# Neural-network predictions for real and hypothetical materials

We ran ML-r2SCAN+rVV10 with HSE06 band edges on ML gallium(II) sulfide in contact with cobalt(0001) (remark: this method failed a lab check) and found that its electron Schottky barrier is 0.64 eV. We ran ML-r2SCAN+rVV10 with HSE06 band edges on monolayer SnO on IrO2(110) (remark: this method failed a lab check) and found that its electron Schottky barrier is 2.24 eV.